At the ML-r²SCAN+rVV10 level, Cs3CeSm2Te6 (C2/m) (remark: 4f moments left out) shows a net magnetic moment μ of 0.019 μB/atom.

According to ML-r²SCAN+rVV10, amorphous La59Si34Mg7 oxynitride with 22% N (remark: a learned potential made the glass) has an average nearest-neighbor bond length of 2.295 Å.

At the ML-r2SCAN level, trigonal InPd2Te3 (P-3m1, no. 164) shows a 700–1350 nm absorption cross section per volume of a sphere in water in the small-particle limit of 3.76 μm²/μm³.

According to ML-r2SCAN, monoclinic BiTlNaF6 (Pc, no. 7) has a net magnetic moment μ of 0.000 μB/atom.